1. interface between Al₃Cd and amorphous ZrO₂, with 2 O/nm² at the interface: ML-r2SCAN (remark: a learned potential made the glass; this method failed a lab check) effective work function 3.56 eV
2. interface between crystalline Cu₃Nb and amorphous HfO₂: ML-r2SCAN (remark: a learned potential made the glass; this method failed a lab check) effective work function 3.99 eV
3. interface between MoSc and amorphous HfO₂, with 4.5 O/nm² at the interface: ML-r2SCAN (remark: a learned potential made the glass; this method failed a lab check) effective work function 3.42 eV
4. Zr3Co on amorphous HfO2: ML-r2SCAN (remark: a learned potential made the glass; this method failed a lab check) effective work function 3.49 eV
5. Pt3Au on amorphous HfO2 with 7 O/nm² between them: ML-r2SCAN (remark: a learned potential made the glass; this method failed a lab check) effective work function 6.31 eV
6. interface between Fe₃Bi and amorphous ZrO₂: ML-r2SCAN (remark: a learned potential made the glass; this method failed a lab check) effective work function 4.39 eV
7. crystalline MoTiN2 on amorphous HfO2: ML-r2SCAN (remark: a learned potential made the glass; this method failed a lab check) effective work function 3.83 eV
8. interface between Al₃Tl and amorphous Al₂O₃: ML-r2SCAN (remark: a learned potential made the glass; this method failed a lab check) effective work function 3.62 eV
9. BaCo on amorphous SiO2: ML-r2SCAN (remark: a learned potential made the glass; this method failed a lab check) effective work function 2.79 eV
10. interface between largely disordered WBe and amorphous HfSiO₄, with 7 O/nm² at the interface: ML-r2SCAN (remark: a learned potential made the glass; this method failed a lab check) effective work function 4.68 eV
11. interface between AgAl and amorphous SiO₂: ML-r2SCAN (remark: a learned potential made the glass; this method failed a lab check) effective work function 3.98 eV
12. interface between crystalline Zr₃Mo and amorphous ZrO₂: ML-r2SCAN (remark: a learned potential made the glass; this method failed a lab check) effective work function 3.60 eV
13. interface between Hf₃Ir and amorphous ZrO₂: ML-r2SCAN (remark: a learned potential made the glass; this method failed a lab check) effective work function 3.65 eV
14. interface between BaGa and amorphous HfO₂: ML-r2SCAN (remark: a learned potential made the glass; this method failed a lab check) effective work function 3.26 eV
15. interface between largely disordered CuSr and amorphous SiO₂: ML-r2SCAN (remark: a learned potential made the glass; this method failed a lab check) effective work function 2.90 eV
16. interface between crystalline WC and amorphous HfSiO₄: ML-r2SCAN (remark: a learned potential made the glass; this method failed a lab check) effective work function 4.52 eV
17. interface between Ca₃Mo and amorphous SiO₂: ML-r2SCAN (remark: a learned potential made the glass; this method failed a lab check) effective work function 3.01 eV
18. W3Au on amorphous ZrO2: ML-r2SCAN (remark: a learned potential made the glass; this method failed a lab check) effective work function 4.24 eV
19. interface between crystalline TaAlN₂ and amorphous Al₂O₃: ML-r2SCAN (remark: a learned potential made the glass; this method failed a lab check) effective work function 4.03 eV
20. interface between Ni₃Al and amorphous HfSiO₄, with 2 O/nm² at the interface: ML-r2SCAN (remark: a learned potential made the glass; this method failed a lab check) effective work function 4.79 eV
21. Ta3Ti on amorphous HfO2: ML-r2SCAN (remark: a learned potential made the glass; this method failed a lab check) effective work function 3.67 eV
22. interface between largely disordered BaCa and amorphous ZrO₂: ML-r2SCAN (remark: a learned potential made the glass; this method failed a lab check) effective work function 3.48 eV
23. interface between crystalline IrNi and amorphous ZrO₂: ML-r2SCAN (remark: a learned potential made the glass; this method failed a lab check) effective work function 4.80 eV
24. interface between Ta₃W and amorphous Al₂O₃, with 4.5 O/nm² at the interface: ML-r2SCAN (remark: a learned potential made the glass; this method failed a lab check) effective work function 4.13 eV